Machine-learning estimates, not calculations

Calculations on Hf migration by the interstitial mechanism in SiC (F-43m) (3C, charge +1) with estimated r2SCAN yield a migration barrier of 1.83 eV.
Calculations on a Si atom occupying a Ga site next to interstitial Mn in ZB GaAs with ML-estimated HSE06 yield a binding energy for all-neutral constituents of 0.19 eV.
Calculations on a Sn atom occupying a Ge site next to an extra, interstitial F atom in diamond-cubic Ge (Fd-3m) with ML-predicted HSE06 yield a binding energy (attraction positive) for Sn_Ge(0) + F_i(-1) → Sn_Ge–F_i(-1) of -0.01 eV.
With ML-predicted HSE06, we obtain for an extra, interstitial lithium atom beside a Br_N substitution in wurtzite GaN (remark: shallow levels aren't counted) a location of ε(+3/+1) above the valence band edge of 2.42 eV.
Calculations on substitutional S on the O site directly beside Be occupying one Si site in α-quartz SiO2 with ML-predicted HSE06 (remark: shallow levels aren't counted) yield a -1/-2 thermodynamic level (from VBM) of 4.65 eV.
With ML-r2SCAN, we obtain for Ga_i in the +3 charge state in GeO2 (rutile) a rate-limiting migration barrier of 0.29 eV.
With ML-estimated HSE06, we obtain for the nearest-neighbour pair of the Na interstitial and the P-on-Si substitution in zircon, ZrSiO4 (remark: shallow levels aren't counted) a ε(0/-2) − E_V of 5.77 eV.
With ML-HSE06, we obtain for the nearest-neighbour pair of the Br_O substitutional defect and a single Hf interstitial in hafnon, HfSiO4 a binding energy (attraction positive) for Br_O(+1) + Hf_i(+4) → Br_O–Hf_i(+5) of -1.1 eV.